# Surrogate-model predictions (not first-principles results)

compound  space group  system  functional  remark  result
single-layer BiOCl contacted by Ti3C2Cl2  -  -  ML-r2SCAN+rVV10  -  unrelaxed work of separation W_sep 0.21 J m-2
Nd1 O3 Pt1  No. 11  -  ML-r2SCAN meta-GGA  -  formation energy -2.16 eV per atom
NaTCM  No. 2  -  ML-r2SCAN meta-GGA  -  modulus of elasticity in shear 6.3 GPa
Ca2 Li1 Mg3  No. 194  -  ML-r2SCAN meta-GGA  -  free-carrier plasma frequency 4.43 eV
AgMg(110)/rutile-type GeO2(110)  -  -  ML-r2SCAN+rVV10 with HSE06 band edges  -  electron Schottky barrier 0.43 eV
Au2Ga/diamond(001) interface  -  -  ML-r2SCAN with HSE06 band edges  this method failed a lab check  electron Schottky barrier 4.59 eV
Nb1 Zn1 Zr1(10-10) slab  No. 194  -  ML-r2SCAN meta-GGA  -  electron work function 3.80 eV
α-Pt2Si(100)/cubic Rb2Se(110) stack  -  -  ML-r2SCAN+rVV10 with HSE06 band edges  this method failed a lab check  electron Schottky barrier 0.78 eV
amorphous La27.2Te8.4Al2.7O61.7  -  -  ML-r2SCAN+rVV10  a learned potential made the glass  ρ 5.90 g/cm³
As2 Fe1 H1 O7(10-1) slab  No. 14  from the bulk band edges  ML-r2SCAN+U  -  ionisation energy 8.76 eV
K2 Mg1 S4 Zr1  No. 10  -  ML-r2SCAN meta-GGA  -  average electron effective mass 0.69 m₀
C6 La1(310) slab  No. 221  -  ML-RPBE  -  DFT (RPBE) adsorption energy for N* -0.05 eV
LaFe3(BO3)4  R32  -  ML-r2SCAN+U and HSE06  -  electronic contribution to the dielectric constant 3.90
B1 O3 P1 Ra3  No. 194  P antisite on the O site, growth conditions giving the lowest defect formation energy  ML-r2SCAN with HSE06 band edges  further charges may be stable  formation energy (EF = Eg/2) 1.96 eV
SrMg3SiN4  I41/a  As on Si's site  ML-r2SCAN with HSE06 band edges  further charges may be stable  charge-state transition level (0/−1) referenced to the VBM 3.19 eV
C4 Os4 Sc1 Zr1(10-17) slab  No. 166  -  ML-r2SCAN meta-GGA  -  electron work function 4.24 eV
amorphous Mg46.1Li9.4O31.5N12.9  -  -  ML-r2SCAN+rVV10  a learned potential made the glass  Young's modulus 109 GPa
ScRh6SiP3  P-6  -  ML-GGA-PBEsol  -  electrical resistivity at 300 K 102 μΩ cm
BaLaO2  P21/m  (10-1) surface  ML-r2SCAN meta-GGA  -  electron work function 2.43 eV
As6 Cs2 Te1  No. 2  -  ML-HSE06 hybrid DFT  -  estimated band-gap energy 1.69 eV
HfBi3N2S2  I4/m  -  ML-r2SCAN meta-GGA  -  free-carrier plasma frequency 3.98 eV
Nb(110) on YAlO3(010) (orthorhombic perovskite structure)  -  -  ML-r2SCAN+rVV10  this method failed a lab check  work of separation 2.67 J m-2
Mn1 Mo1 Ta2(111) slab  No. 51  -  an ML model of the study of adsorption in HSE06+D4 (starting from r2SCAN's structures)  -  HSE06-D4 Ead of H -1.13 eV
junction between Hg0.4375Mg0.5625S0.4375Te0.5625 and In0.25Al0.5625Ga0.1875As0.5625Sb0.4375 (substrate: GaSb(001))  -  -  ML-HSE06 + spin-orbit coupling  this method failed a lab check  valence-band offset (Hg0.4375Mg0.5625S0.4375Te0.5625 minus In0.25Al0.5625Ga0.1875As0.5625Sb0.4375) -0.63 eV
HfO2(010) (Pbca)/cubic KZnF3(110) interface  -  -  ML-r2SCAN+rVV10  this method failed a lab check  work of separation 1.95 J m-2
Rb4 S5 W1  No. 11  native S interstitial  ML-r2SCAN+rVV10 with HSE06 band edges  further charges may be stable  charge-state transition level (+1/0) referenced to the VBM 0.33 eV
Fe7 O32 S1 V7 Zn1(100) slab  No. 8  -  ML-r2SCAN meta-GGA  -  surface energy per unit area 0.57 J m-2
Co1 Rh5 Y6  No. 65  (Rh_Co + Co_Rh) defect complex, charge: 0  ML-r2SCAN meta-GGA  -  total energy change on exchanging the positions of two nearby atoms 0.00 eV
lead nickelate  No. 55  Y interstitial  an ML model of the study of a defect (r2SCAN, against HSE06's band edges)  further charges may be stable  defect formation energy E_f (EF at midgap, most favorable chemical potentials) 3.21 eV
GeRuO4  P2/c  neutral O vacancy, O-rich  ML-r2SCAN meta-GGA  -  formation enthalpy 3.67 eV
C12H13RuO  P1  -  ML-r2SCAN+rVV10  -  hole effective mass 18.7 m₀
Lu2 Mg3 O6(100) slab  No. 15  -  ML-r2SCAN meta-GGA  -  surface energy per unit area 1.02 J m-2